ML-r2SCAN shifted to the HSE06 gap gives strontium pyrotantalate in Fd-3m, #227 a refractive index at 589 nm of 2.10.

ML-r2SCAN+rVV10 shifted to the HSE06 gap predicts that GaScMgCl6 in P-31c, #163 has a refractive index at 589 nm of 1.91.